formula	space group	functional	real refractive index (589 nm)
Ti3PuRb2O9	R-3m	ML-r²SCAN shifted to the HSE06 gap	2.14
BaSrCoO4	P21/m	ML-r²SCAN+U shifted to the HSE06 gap	2.01
Ba3Na5Cu5Bi2F30	P312	ML-r²SCAN shifted to the HSE06 gap	1.44
P2MoSiO6	P1	ML-r²SCAN+U shifted to the HSE06 gap	1.90
Ag2NaRbSe2	P-3m1	ML-r²SCAN+rVV10 shifted to the HSE06 gap	2.59
HgCd2Zn3CaI12	P2_12_12	ML-r²SCAN+rVV10 shifted to the HSE06 gap	2.22
RbNa2B6O10Cl	Pnma	ML-r²SCAN shifted to the HSE06 gap	1.56
SrYCsCl6	P312	ML-r²SCAN+rVV10 shifted to the HSE06 gap	1.60
Mg4P2O9	P-3c1	ML-r²SCAN shifted to the HSE06 gap	1.67
Nb2MnCs8As2Se14	P2_1/c	ML-r²SCAN+rVV10 shifted to the HSE06 gap	2.53
TlBI4	Pm	ML-r²SCAN shifted to the HSE06 gap + spin-orbit coupling	2.30
Tc2K2Ge2O7	P-3m1	ML-r²SCAN shifted to the HSE06 gap	2.43
LaYTe3	Ama2	ML-r²SCAN+rVV10 shifted to the HSE06 gap	3.64
PuCaBr6	C2/m	ML-r²SCAN+rVV10 shifted to the HSE06 gap	2.10
Zr6NaCI14	Cmce	ML-r²SCAN+rVV10 shifted to the HSE06 gap	2.84
Gd2O2S	P-3m1	ML-r²SCAN shifted to the HSE06 gap	2.24